BaMn(LaO3)2 in R-3
functional: ML-r²SCAN+U shifted to the HSE06 gap
theoretical maximum power conversion efficiency of a 0.5 μm thick solar cell from direct absorption: 0.3 %

tetragonal Na2VAsN4 in I-4
functional: ML-r²SCAN shifted to the HSE06 gap
theoretical maximum power conversion efficiency of a 0.5 μm thick solar cell from direct absorption: 2.1 %

orthorhombic P3O7 in Pnma
functional: ML-r²SCAN shifted to the HSE06 gap
theoretical maximum power conversion efficiency of a 0.5 μm thick solar cell from direct absorption: 0.1 %

orthorhombic Li2Ti16Fe2O35 in Pna2_1
functional: ML-r²SCAN+U shifted to the HSE06 gap
theoretical maximum power conversion efficiency of a 0.5 μm thick solar cell from direct absorption: 11.4 %